Calculated results with some random noise added

crystal, space group, case, functional, remark, result
monoclinic hafnium(IV) oxide, P21/c, pair made of Sn at the Hf position and Ba at the Hf position (Sn_Hf–Ba_Hf), approximate HSE06, some electrons of Ba_Hf–Sn_Hf(-4) may be the host's own; the host may rearrange around Ba_Hf–Sn_Hf(-4), binding energy (positive if they attract) (Ba_Hf(-2) + Sn_Hf(-2) → Ba_Hf–Sn_Hf(-4)) -0.3 eV
4H-carborundum, P63mc, pair made of S at the C position and Ge at the Si position (S_C–Ge_Si), approximate HSE06, -, binding energy (positive if they attract) (between neutral defects) 0.55 eV
Si, Fd-3m, "Al migration by the vacancy mechanism, diamond-cubic, on Si's site, paired with a vacancy of Si, charge 0, unpaired electrons: 1", approximate HSE06, -, migration barrier (in all three dimensions) 1.72 eV
monoclinic zirconium(IV) oxide, P21/c, "interstitial He (He_i) diffusion, q=0", approximate HSE06, -, migration barrier (within the (1 0 0) plane) 1.53 eV
wurtzite AlN, P63mc, Y on Al's site next to Zn on Al's site, approximate HSE06, -, binding energy (positive if they attract) (between neutral defects) 0.39 eV
wurtzite GaN, P63mc, vacancy of Ga next to interstitial F, approximate HSE06, v_Ga–F_i can rearrange into a lower defect; F_i can rearrange into a lower defect, binding energy (positive if they attract) (v_Ga(-1) + F_i(-1) → v_Ga–F_i(-2)) 1.37 eV
α-Al2O3, R-3c, N on O's site next to a vacancy of Al, approximate HSE06, N_O–v_Al(-4) may not be converged; N_O–v_Al can rearrange into a lower defect, transition level below conduction band (-3/-4) 4.08 eV